V2Te2O9 (space group P21/c), interstitial H, in the growth that favours it most
functional: ML-r2SCAN with HSE06 band edges
remark: further charges may be stable
formation energy for E_F in the middle of the band gap: -0.2 eV

Sn2B3S7 (space group Cc, #9), Na interstitial defect (Na(i))
functional: an ML model of the study of a defect (r2SCAN+rVV10, against HSE06's band edges)
remark: further charges may be stable
ΔE_f of the defect at midgap under optimal growth conditions for its formation: 0.9 eV